Dy2 S2 Te1 in Immm, #71 by ML-r2SCAN => electronic permittivity 6.16
ErLu2MgAl2 in P2 by ML-r2SCAN => shear modulus 42.8 GPa
Al2 As3 Na3 in Cmcm, #63, aluminum hopping between interstitial positions, ion charge: 2, path: the easiest by ML-r2SCAN on a learned potential's paths => migration barrier 0.63 eV
Ga2 Mo1 in Fddd, #70 by ML-r2SCAN+rVV10 => energy of formation -0.12 eV/atom
non-crystalline (SiO2)0.832(SrO)0.116(Y2O3)0.053 by an ML model of a learned potential => density 2.74 g/cm³
LuZnGaO4 in P21/m, Ga vacancy by ML-r2SCAN with HSE06 band edges (remark: further charges may be stable) => transition level above valence band (0/-1) 1.35 eV
Sc3Cu7Si4 in C2/m, (20-1) surface by ML-r2SCAN => adsorption energy of F by r2SCAN -2.29 eV
CaYMg14 in P4/mmm, (201) surface by ML-r2SCAN => work function 3.54 eV
Mg3 O6 W1 in P2_1/c, #14 by ML-r2SCAN => mean linear thermal expansion at 300 K 9.9 ppm/K
As2 Be1 Ge1(111) surface in I-42d, #122, from the bulk band edges by ML-r2SCAN => ionization energy 5.02 eV
AmSiF7 in P21 by ML-r2SCAN => energy of formation -3.66 eV/atom
Nd1 S6 Tb3 Te2 in Imm2, #44, tellurium monovacancy (V(Te)) by ML-r2SCAN+rVV10 with HSE06 band edges (remark: further charges may be stable; 4f levels left out) => transition level above valence band (+1/0) 0.36 eV
LiYOSe in Cmc21 by ML-r2SCAN => mean electron mass 0.85 m_e
Fe2 In1 Rb6 S7 Si1 in P-1, #2 by ML-r2SCAN+rVV10 => mean electron mass 12.9 m_e
ZnWO4(010) covered by Ag(001) by ML-r2SCAN+rVV10 with HSE06 band edges => electron barrier 0.53 eV
Cu1 Na1 Se4 Y2 in Cmcm, #63 by ML-HSE06 => estimated band gap 1.67 eV
Pt in Fm-3m, dilute Ti solute by ML-r2SCAN => heat of solution from its element -4.15 eV
Ba1 Mn1 O6 Te1 in P312, #149 by ML-r2SCAN+U and HSE06 => electronic permittivity 3.77
β-In0.25Ga1.75O3/β-Al0.75Ga1.25O3 on β-Al0.75Ga1.25O3(001) by an ML model of a dielectric-dependent hybrid + spin-orbit coupling (remark: this method failed a lab check) => electron barrier from the first layer into the second 0.89 eV
ScGe2W2 in R3m by ML-r2SCAN, quasi-harmonic to first order => mean linear thermal expansion at 300 K by r2SCAN 7.8 10⁻⁶/K
Cl2 Cs2 I4 Th1 in C2/m, #12 by ML-r2SCAN+rVV10 => energy of formation -1.95 eV/atom
Ba1 N1 in I4/mmm, #139 by ML-r2SCAN+rVV10 (remark: without LO-TO splitting) => top optical phonon 1385 cm-1
WC deposited on c-BN(001) by ML-r2SCAN => interface energy 4.87 J/m²
LaGa2 deposited on GaN(10-10) by ML-r2SCAN with HSE06 band edges (remark: this method failed a lab check) => electron barrier 0.95 eV